Predictions of a model fitted to DFT for materials that may not exist (not simulated directly).

With ML-r²SCAN+rVV10, we obtain for a dilute Hf solute in Sb (R-3m) a solution energy relative to the elemental solute of 0.71 eV.
With an ML model of a dielectric-dependent hybrid + SOC, we obtain for the β-Ga2O3–β-Al1.25In0.5Ga0.25O3 heterointerface (substrate: β-Al1.25In0.25Ga0.5O3(010)) (remark: this method failed a lab check) a conduction-band offset (β-Al1.25In0.5Ga0.25O3 minus β-Ga2O3) of 0.37 eV.